compound, space group, case, theory, defect formation energy [eV]
LaTb2Pr4Gd2O6, Pmm2, "neutral vacancy on the Tb sublattice (V_{Tb}), Tb-rich", ML-r2SCAN meta-GGA, 2.17
ordered Ba1.875Sr0.125SnO4, Pmma, "neutral vacancy on the O sublattice (V_{O}), O-rich", ML-r2SCAN meta-GGA, 4.03
bismuth(III) selenite (Bi2(SeO3)3), P2_1/c, "neutral vacancy on the Se sublattice (V_{Se}), Se-rich", ML-r2SCAN meta-GGA, 4.52
Tm2Ta2PN3, P4mm, "neutral vacancy on the N sublattice (V_{N}), N-rich", ML-DFT (PBEsol), 3.18
InGaMo8S16, Pma2, "neutral In vacancy, In-rich", ML-r2SCAN meta-GGA, 1.83
ordered Sn0.5Ge0.5Te, R3m, "neutral vacancy on the Ge sublattice (V_{Ge}), Ge-rich", ML-r2SCAN+rVV10, -0.14
AuPN2, Fdd2, "neutral vacancy on the N sublattice (V_{N}), N-rich", ML-r2SCAN meta-GGA, 1.42
KAl3Si2O9, P-1, "neutral O vacancy, O-rich", ML-r2SCAN meta-GGA, 5.96
Sr2RhRuO8, P1, "neutral vacancy on the O sublattice (V_{O}), O-rich", ML-r2SCAN meta-GGA, 0.52
ordered Cs2AuBr0.75Cl0.25, R-3m, "neutral vacancy on the Cl sublattice (V_{Cl}), Cl-rich", ML-r2SCAN+rVV10, 4.37
W24Mo7Sn, Fm-3m, "neutral vacancy on the Sn sublattice (V_{Sn}), Sn-rich", ML-DFT (PBEsol), 2.87
ScInLu3, C2/m, "neutral vacancy on the Lu sublattice (V_{Lu}), Lu-rich", ML-r2SCAN+U, 1.69
GdZrSbO6, P312, "neutral vacancy on the O sublattice (V_{O}), O-rich", ML-HSE06 hybrid DFT, 3.95
Y3Ag3Al8, Immm, "neutral vacancy on the Y sublattice (V_{Y}), Y-rich", ML-r2SCAN meta-GGA, 3.04
RaNiPb, P6_3mc, "neutral vacancy on the Ni sublattice (V_{Ni}), Ni-rich", ML-r2SCAN meta-GGA, -0.12
RhSn2, Cmce, "neutral vacancy on the Rh sublattice (V_{Rh}), Rh-rich", ML-r2SCAN meta-GGA, 1.85
La2ZnSnO6, P2_1/c, "neutral vacancy on the O sublattice (V_{O}), O-rich", ML-r2SCAN meta-GGA, 4.79
ordered Ba0.5Sr1.5PBr, P2_1/c, "neutral vacancy on the Br sublattice (V_{Br}), Br-rich", ML-r2SCAN+rVV10, 4.34
CePd2Mg9, I4_1/amd, "neutral vacancy on the Mg sublattice (V_{Mg}), Mg-rich", ML-r2SCAN meta-GGA, 1.16
Cu2Pd3Pt3O8, R-3m, "neutral O vacancy, O-rich", ML-r2SCAN meta-GGA, 2.33
La3Ho2Hf3N8, P31m, "neutral vacancy on the N sublattice (V_{N}), N-rich", ML-r2SCAN meta-GGA, 4.00
Sc3Al2GaN6, C2, "neutral vacancy on the Sc sublattice (V_{Sc}), Sc-rich", ML-r2SCAN meta-GGA, 9.18
Cs2Ni3Se4, Ibam, "neutral Se vacancy, Se-rich", ML-r2SCAN meta-GGA, 2.55
Mg2CdZn2Se5, I-4m2, "neutral Se vacancy, Se-rich", ML-HSE06 hybrid DFT, 3.22